This document contains no calculations or measurements, only machine-learned estimates of what each named method would give. Some random noise has been added.

Using ML-estimated DFT-HSE06, we find that the pairing energy (neutral pair from neutral constituents, > 0 is attractive) for substitutional vanadium next to the vanadium interstitial in Ge is 2.1 eV.
Based on ML-estimated DFT-HSE06, the stepwise interstitial binding energy for interstitial O added to a vacant site bordered by one Sn in substitutional positions in Si-I (remark: all defects neutral) is estimated at 2.03 eV.
Checked the ML-estimated DFT-HSE06 pairing energy (positive = bound) for neutral defects for Re at a substitutional site complexed with a B interstitial in Si and got 2.6 eV.
[ML-estimated DFT-HSE06] The interstitial trapping energy (energy before capture minus energy after, neutral charge states throughout) for a vacancy decorated with four As on adjacent substitutional sites in diamond cubic Si (Fd-3m) after capturing an interstitial Cu atom is 3.11 eV.
The ML-estimated DFT-HSE06 number for the association energy (positive = bound) for neutral pair from neutral constituents of a defect pair of a vanadium substitutional and H at an interstitial site in Ge is about 1.4 eV.
Entry for Sb on a lattice site neighboring a Pt interstitial defect (Sb_Si–Pt_i) in diamond cubic Si (Fd-3m, No. 227): ML-estimated DFT-HSE06 E_b (positive if bound) for neutral pair from neutral constituents = 0.7 eV.
Within the ML-estimated DFT-HSE06 approximation, the sequential binding energy (energy with which the preformed neutral cluster holds one further neutral interstitial) for the Li interstitial attached to a cluster of four Se substituted next to a vacancy in diamond-cubic Ge (Fd-3m) takes the value about 1.16 eV.
ML-estimated DFT-HSE06 binding energy (positive if they attract) (between neutral defects) for a defect pair of substitutional Ni and substitutional Cr (NiSi–CrSi) in Si: about 1.02 eV.
In ML-estimated DFT-HSE06, the complex binding energy for neutral pair from neutral constituents (positive if bound) associated with Pd_Si-Ge_Si in elemental silicon is about 0.53 eV.
